Surrogate-model predictions

[estimated r²SCAN+rVV10] Pd₃S (110) on top of DyNiSb (110) (remark: this method failed a lab check: work of separation): work of separation = 2.91 J/m²
[estimated r²SCAN+rVV10] fcc Co (111) on top of tetragonal ZrO₂ (101) (remark: this method failed a lab check: work of separation): work of separation = 1.44 J/m²
[estimated r²SCAN+rVV10] CoSi (111) on top of Th₃N₄ (0001) (remark: this method failed a lab check: work of separation): work of separation = 2.37 J/m²
[estimated r²SCAN+rVV10] CdSiAs₂ (101) on top of SrS (100): work of separation = 0.36 J/m²